Surrogate-model predictions

wurtzite ZnO, complex of an interstitial Mn atom and the C-on-O substitution at nearest-neighbour separation by estimated HSE06 → binding energy of the pair in charge state +3 2.23 eV
wurtzite GaN (P63mc), nearest-neighbor pair of In in place of one Ga atom and a Hf atom occupying a Ga site by ML-predicted HSE06 → complex binding energy, Hf_Ga(+1) + In_Ga(0) → Hf_Ga–In_Ga(+1) 0.02 eV
3C-SiC, nearest-neighbour pair of substitutional Mg on the Si site and an extra Na atom between lattice sites by ML-estimated HSE06 → binding energy (positive if they attract) (between neutral defects) 2.55 eV
hexagonal BN, nearest-neighbor pair of a chromium interstitial and a boron atom occupying a nitrogen site by ML-HSE06 → binding energy of the pair in charge state 0 4.03 eV
monoclinic HfO2, In atom occupying a Hf site next to P replacing an O atom by ML-HSE06 → pair binding energy (In_Hf(-1) + P_O(-1) → In_Hf–P_O(-2)) 0.23 eV
bixbyite In2O3 (Ia-3), Sn on In's site next to Sr on In's site by ML-HSE06 → binding energy for E_F pinned at the host's own trapped hole's level -0.03 eV
diamond cubic silicon (Fd-3m), complex formed by a substitutional Ge impurity and interstitial vanadium by ML-HSE06 → binding energy (positive if they attract) (Ge_Si(0) + vanadium_i(+1) → Ge_Si–vanadium_i(+1)) 0.06 eV
α-quartz GeO2 (P3121), complex of Li replacing a Ge atom and a Co_i interstitial by estimated HSE06 → defect-pair binding energy for Li_Ge(-1) + Co_i(+1) → Li_Ge–Co_i(0) 3.78 eV
HfZrO4 (Pc), C on the O sublattice and the Zn-on-Zr substitution side by side, an ordered alloy by surrogate HSE06 → binding energy of the complex formed via C_O(+2) + Zn_Zr(-2) → C_O–Zn_Zr(0) 2.26 eV
α-quartz SiO2, single Cu interstitial directly beside an extra Be atom between lattice sites by estimated HSE06 → binding energy (positive if they attract) (between neutral defects) 1.27 eV
hexagonal La2O3, complex of Cl on the O site and an In_La substitution by ML-predicted HSE06 → binding energy (positive if they attract) (Fermi level at mid-gap) 0.88 eV
monoclinic ZrO2, substitutional K on the Zr site next to an extra Li atom between lattice sites by surrogate HSE06 → complex binding energy for total charge -2 0.95 eV
HfSiO4 (I41/amd), In_Si-Nb_Si pair by surrogate HSE06 → binding energy with the Fermi level at mid-gap 0.38 eV
rutile SnO2, complex of the Cd_Sn substitutional defect and the La-on-Sn substitution at nearest-neighbour separation by ML-estimated HSE06 → defect-pair binding energy for Cd_Sn(0) + La_Sn(0) → Cd_Sn–La_Sn(0) 1.12 eV
β-Ga2O3 (C2/m), one Cr atom in an interstitial position adjacent to the Cl_O substitutional defect by surrogate HSE06 → binding energy (positive if they attract) (Cl_O(+1) + Cr_i(+2) → Cl_O–Cr_i(+3)) -0.88 eV
orthorhombic Si2N2O, Y at a Si site next to a Li atom at an interstitial site by surrogate HSE06 → stabilization energy of the pair in Y_Si(-1) + Li_i(+1) → Y_Si–Li_i(0) 1.29 eV